Formula & Method & Valence band offset ΔE$_v$ (positive if lower in the substrate) [eV] \\
\hline
TiSi2-type RuAl$_2$(001) on top of orthorhombic YCuS$_2$(001) & ML-r²SCAN+rVV10 with HSE06 band edges & 1.97 \\
tetragonal zinc silicon arsenide (100) on top of rhombohedral La$_4$Ti$_3$O$_{12}$(10$\bar{1}$4) & ML-r²SCAN+rVV10 with HSE06 band edges & 3.02 \\
cubic barium magnesium tungstate (100) on top of monoclinic magnesium tungstate (010) & ML-r²SCAN+rVV10 with HSE06 band edges & 1.06 \\
tetragonal lanthanum oxytelluride (101) on top of cubic magnesium aluminate (110) & ML-r²SCAN+rVV10 with HSE06 band edges & 3.52 \\
Fm-3m PbS(100) on Pm-3m BaZrO3(100) & ML-r²SCAN+rVV10 with HSE06 band edges & 2.41 \\
cubic lithium iodide (111) on top of cubic magnesium aluminate (100) & ML-r²SCAN+rVV10 with HSE06 band edges & 2.60 \\
Pna21 ZnSiN2(010) on F-43m ScPdSb(110), fit 2 & ML-r²SCAN+rVV10 with HSE06 band edges & -2.71 \\
cubic lithium chloride (100) on top of orthorhombic KAs(001) & ML-r²SCAN+rVV10 with HSE06 band edges & -5.24 \\